Machine-learning estimates, not calculations

estimated r²SCAN+rVV10 run on F4̄3m AlP(110)/Fm3̄m Rb₂Se(110) interface finished: ideal work of separation (W_sep) = 0.79 J/m²
estimated r²SCAN+rVV10 run on Pm3̄m TmTl(110)/Fd3̄m Gd₂Sn₂O₇(110) interface (remark: this method failed a lab check: work of separation) finished: ideal work of separation (W_sep) = 2.27 J/m²
estimated r²SCAN+rVV10 run on Fd3̄m YIr₂(100)/I4/m Hf₅Te₄(110) interface finished: ideal work of separation (W_sep) = 2.41 J/m²
estimated r²SCAN+rVV10 run on P4/mbm Hf₃Ge₂(100)/I4̄ ZnGa₂S₄(100) interface (remark: this method failed a lab check: work of separation) finished: ideal work of separation (W_sep) = 2.47 J/m²